Machine-learning estimates, not calculations

formula & method & remark & result \\
\hline
baddeleyite-type ZrO$_2$(001)–Na(110) interface & ML-r2SCAN+rVV10 & this method failed a lab check: a work of adhesion's change between two substrates & separation work 0.78 J/m² \\
P63/mmc Ta2AlC(0001) on R-3m RbDyS2(0001) & ML-r2SCAN+rVV10 & this method failed a lab check: work of separation & ideal work of separation (W$_{sep}$) 0.39 J/m² \\
P63/mmc AuSn(0001) on Fd-3m LaNi2(100) & ML-r2SCAN+rVV10 & - & ideal work of separation (W$_{sep}$) 3.01 J/m² \\
Fm$\bar{3}$m Ag(110)/P6$_3$/mmc BaAgP(0001) junction & ML-r2SCAN+rVV10 & this method failed a lab check: work of separation & ideal work of separation (W$_{sep}$) 0.79 J/m² \\
P$\bar{3}$m1 HfTe$_2$(0001)/Pm$\bar{3}$m TiIr$_3$(111) junction & ML-r2SCAN+rVV10 & - & ideal work of separation (W$_{sep}$) 1.35 J/m² \\
I4$_1$/amd Sn(100)/Fm$\bar{3}$m PbS(110) junction & ML-r2SCAN+rVV10 & this method failed a lab check: work of separation & ideal work of separation (W$_{sep}$) 0.64 J/m² \\
P6$_3$/mmc Os(0001)/Imm2 SrSi$_6$N$_8$(010) junction & ML-r2SCAN+rVV10 & this method failed a lab check: work of separation & ideal work of separation (W$_{sep}$) 3.2 J/m² \\
Fd$\bar{3}$m Bi$_2$Ru$_2$O$_7$(111)/R$\bar{3}$m SrSn$_2$As$_2$(0001) junction & ML-r2SCAN+rVV10 & - & ideal work of separation (W$_{sep}$) 1.01 J/m² \\
I4/mmm Pt$_2$Si(101)/P2$_1$/m MoTe$_2$(001) junction & ML-r2SCAN+rVV10 & - & ideal work of separation (W$_{sep}$) 0.9 J/m² \\
Pm$\bar{3}$m LiTl(110)/Pm$\bar{3}$m ScPd$_3$(110) junction & ML-r2SCAN+rVV10 & - & ideal work of separation (W$_{sep}$) 2.65 J/m² \\
Pm$\bar{3}$m BaNbO$_3$(110)/I4/mmm TiH$_2$(101) junction & ML-r2SCAN+rVV10 & - & ideal work of separation (W$_{sep}$) 1.3 J/m² \\
Pnma SrSnO$_3$(001)/Pnma CsPbBr$_3$(010) junction & ML-r2SCAN+rVV10 & - & ideal work of separation (W$_{sep}$) 0.67 J/m² \\
I$\bar{4}$2m V$_3$S(110)/Fm$\bar{3}$m SnTe(100) junction & ML-r2SCAN+rVV10 & this method failed a lab check: work of separation & ideal work of separation (W$_{sep}$) 1.66 J/m² \\
F-43m ErNiSb(110) on F-43m CuI(110) & ML-r2SCAN+rVV10 & - & ideal work of separation (W$_{sep}$) 1.48 J/m² \\
Fd$\bar{3}$m NdMg$_2$(110)/Pm$\bar{3}$m RbCaF$_3$(110) junction & ML-r2SCAN+rVV10 & this method failed a lab check: work of separation & ideal work of separation (W$_{sep}$) 1.06 J/m² \\
HfSi$_2$(111)–Ce(111) interface & ML-r2SCAN+rVV10 & this method has passed no lab check, and failed one on pairs that react & separation work 3.06 J/m² \\
Cmcm ScGe$_2$(010)/Cmce P(010) junction & ML-r2SCAN+rVV10 & this method failed a lab check: work of separation & ideal work of separation (W$_{sep}$) 1.46 J/m² \\
Fd$\bar{3}$m YRh$_2$(100)/Cmcm YGe$_3$(010) junction & ML-r2SCAN+rVV10 & - & ideal work of separation (W$_{sep}$) 3.42 J/m² \\
Ca-terminated CaTiO$_3$(010)–Be(0001) interface & ML-r2SCAN+rVV10 & this method failed a lab check: a work of adhesion's change between two substrates & separation work 1.13 J/m² \\
Pm-3m TiRe(100) on Pm-3m TiRu(110) & ML-r2SCAN+rVV10 & - & ideal work of separation (W$_{sep}$) 5.12 J/m² \\
Fm$\bar{3}$m ErAs(100)/I4/mmm TaNi$_2$(112) junction & ML-r2SCAN+rVV10 & - & ideal work of separation (W$_{sep}$) 2.6 J/m² \\
Pm$\bar{3}$m TbMg(100)/Pnma BaI$_2$(100) junction & ML-r2SCAN+rVV10 & this method failed a lab check: work of separation & ideal work of separation (W$_{sep}$) 1 J/m² \\
Im$\bar{3}$m Fe(100)/I4$_1$/amd Sn(110) junction & ML-r2SCAN+rVV10 & - & ideal work of separation (W$_{sep}$) 2.72 J/m² \\
F$\bar{4}$3m YNiSb(110)/Fm$\bar{3}$m Rb$_2$Te(110) junction & ML-r2SCAN+rVV10 & - & ideal work of separation (W$_{sep}$) 0.78 J/m² \\
I4$_1$/amd Sn(100)/I4$_1$/amd ScPO$_4$(100) junction & ML-r2SCAN+rVV10 & this method failed a lab check: work of separation & ideal work of separation (W$_{sep}$) 0.4 J/m² \\
Pnma Ru$_4$Si$_3$(001)/Fm$\bar{3}$m NbC(100) junction & ML-r2SCAN+rVV10 & - & ideal work of separation (W$_{sep}$) 2.59 J/m² \\
P6/mmm LaCu$_2$(10$\bar{1}$1)/P6$_3$/mmc Os(10$\bar{1}$0) junction & ML-r2SCAN+rVV10 & - & ideal work of separation (W$_{sep}$) 3.79 J/m² \\
Pmn2$_1$ WTe$_2$(001)/Pna2$_1$ ZnGeN$_2$(100) junction & ML-r2SCAN+rVV10 & this method failed a lab check: work of separation & ideal work of separation (W$_{sep}$) 0.46 J/m² \\
Pm$\bar{3}$m NiAl(110)/Fm$\bar{3}$m Rh(111) junction & ML-r2SCAN+rVV10 & - & ideal work of separation (W$_{sep}$) 4.77 J/m² \\
R$\bar{3}$m PdCoO$_2$(01$\bar{1}$2)/Cmcm LaRh(010) junction & ML-r2SCAN+rVV10 & - & ideal work of separation (W$_{sep}$) 2.33 J/m² \\
P6$_4$22 TaSi$_2$(10$\bar{1}$0)/Pmn2$_1$ Cu$_2$HgSiS$_4$(110) junction & ML-r2SCAN+rVV10 & this method failed a lab check: work of separation & ideal work of separation (W$_{sep}$) 1.53 J/m² \\
P4$_2$/mnm Ti$_2$N(210)/Fm$\bar{3}$m K$_2$Se(110) junction & ML-r2SCAN+rVV10 & this method failed a lab check: work of separation & ideal work of separation (W$_{sep}$) 1.1 J/m² \\